Machine-learning estimates, not calculations

| Crystal | Space group | Case | Method | Remark | Result |
|---|---|---|---|---|---|
| cubic diamond (C) | - | Bi on C's site next to interstitial H | ML-predicted HSE06 | shallow levels aren't counted | transition level above valence band (-1/-2) 5.15 eV |
| wurtzite AlN | - | one W atom in place of a host Al atom directly beside substitutional Sr on the Al site | ML-estimated HSE06 | shallow levels aren't counted | CBM-referenced depth of ε(0/-1) 1.21 eV |
| monoclinic HfO2 | - | substitutional Ag on the Hf site and one N atom in an interstitial position on neighbouring sites | ML-predicted HSE06 | - | charge-conserving binding energy for Ag_Hf(-3) + N_i(+1) → Ag_Hf–N_i(-2) 1.83 eV |
| alpha-quartz SiO2 | P3221 | Li on the Si sublattice in the first coordination shell of an extra Na atom between lattice sites | ML-predicted HSE06 | - | energy lowering upon pairing, Li_Si(-3) + Na_i(+1) → Li_Si–Na_i(-2) 3.53 eV |
| quartz-type GeO2 | - | +3 state of Br_i | surrogate r2SCAN | - | energy barrier for diffusion (excluding formation) 1.2 eV |
| silicon | - | Au on Si's site next to interstitial K | ML-HSE06 | shallow levels aren't counted | +1/0 thermodynamic level (from VBM) 0.27 eV |
| zinc-blende GaAs | F-43m | interstitial Li in the first coordination shell of the Hf_Ga substitutional defect | ML-predicted HSE06 | - | fixed-charge binding energy (q = 0) -0.01 eV |
| TiO2 | - | W_int in charge state +3, anatase | ML-estimated r2SCAN | - | activation energy for migration 1.75 eV |
| germanium | - | nearest-neighbour pair of Se at a site normally held by Ge and the Te_Ge substitutional defect | ML-HSE06 | - | binding energy for Se_Ge(+2) + Te_Ge(+2) + 3 e⁻ → Se_Ge–Te_Ge(+1) 0.42 eV |
| 4H-SiC | P63mc | Ti on Si's site next to vanadium (V, which isn't a vacancy) on Si's site | ML-predicted DFT-HSE06 | - | binding energy (positive if bound) for neutral defects 0.21 eV |
| tetragonal SrTiO3 | - | Ga-on-O substitution next to the H interstitial | ML-predicted HSE06 | - | neutral binding energy 1.24 eV |
| CuAu-I ordered InGaAs2 | P-4m2 | Re at a Ga site beside a Hf_In substitution, an ordered alloy | surrogate HSE06 | - | binding energy with pair and constituents neutral 0.13 eV |
| HfZrO4 | Pc | Li on Zr's site next to Y on Zr's site, an ordered alloy | ML-predicted HSE06 | shallow levels aren't counted | thermodynamic -1/-2 level above the valence band 1.44 eV |
| CdTe | F-43m | vacancy-assisted Sn on Cd sites (with V_Cd), q = 0, zinc-blende | ML-r2SCAN | - | long-range migration barrier 1.46 eV |
| tetragonal SnO | - | nearest-neighbor pair of Sc on the Sn site and S substituting for O | ML-HSE06 | - | complex binding energy, S_O(0) + Sc_Sn(+1) → S_O–Sc_Sn(+1) 0.15 eV |
| ZrSiO4 | I41/amd | interstitial Pt diffusion, zircon-type, charge +2 | ML-estimated r2SCAN | - | diffusion barrier 1.08 eV |
| wurtzite GaN | P63mc | F atom occupying a N site paired with a N atom at an interstitial site | ML-estimated HSE06 | - | Fermi-level-dependent binding energy at mid-gap 1.64 eV |
| rhombohedral LaAlO3 | - | single Ge atom replacing Al next to substitutional Mo on the La site | estimated HSE06 | - | energy lowering upon pairing, Ge_Al(0) + Mo_La(-2) → Ge_Al–Mo_La(-2) 0.48 eV |
| bixbyite In2O3 | - | interstitial In beside a Fe atom at an interstitial site | ML-estimated HSE06 | - | binding energy for all-neutral constituents 0.46 eV |
| rutile SnO2 | - | nearest-neighbour configuration of S on the O sublattice and a single C atom replacing O | estimated HSE06 | shallow levels aren't counted | thermodynamic charge transition level (+4/+2) from the valence band 1.37 eV |
| bromellite (BeO) | - | complex of the vanadium interstitial and C substituting for Be | surrogate HSE06 | - | association energy for C_Be²⁺ + vanadiumᵢ³⁺ → (C_Be–vanadiumᵢ)⁵⁺ (positive means attraction) -2.62 eV |
| hafnon, HfSiO4 | - | complex of substitutional Mn on the Si sublattice and Y in place of one Hf atom | ML-HSE06 | - | binding energy (attraction positive) for Mn_Si(-2) + Y_Hf(-1) → Mn_Si–Y_Hf(-3) -0.63 eV |
| AlAs | F-43m | P migration by the interstitial mechanism, zinc-blende, charge +1 | surrogate r2SCAN | - | migration enthalpy 0.96 eV |
| bulk 2H-molybdenum(IV) sulfide | - | vanadium interstitial migration, +1 charge state | ML-estimated HSE06 | - | migration barrier 1.06 eV |
| GaP | F-43m | interstitial hafnium diffusion, zinc-blende, charge +4 | ML-predicted HSE06 | - | migration barrier 2.33 eV |
| ZnTe | F-43m | P substituting for Te with the Ta-on-Zn substitution as its nearest neighbour | ML-predicted HSE06 | - | binding energy (positive if they attract) (Fermi level at the conduction band's bottom) -0.13 eV |
| La2O3 | P-3m1 | vacancy-mediated I_O (V_O partner) [+3], hexagonal | ML-estimated r2SCAN | - | migration enthalpy 1.94 eV |
| 2H-WS2 | P63/mmc | nearest-neighbour configuration of an empty S lattice site and Ni at an interstitial site | estimated HSE06 | - | binding energy (positive if they attract) (v_S(-1) + Ni_i(0) → v_S–Ni_i(-1)) 1.06 eV |
| β-Si3N4 | - | S substituting for N adjacent to In occupying one Si site | ML-predicted HSE06 | shallow levels aren't counted | transition level below conduction band (+1/0) 5.59 eV |
| 2H-WSe2 | P63/mmc | single Cl atom replacing Se next to the Na interstitial | estimated HSE06 | - | binding energy of the pair in charge state +2 -0.36 eV |